Machine-learning estimates, not calculations

ML-r²SCAN+rVV10 predicts that tetragonal Hf2Si (101) deposited on tetragonal WSi2 (101) has a separation work of 3.87 J/m^2.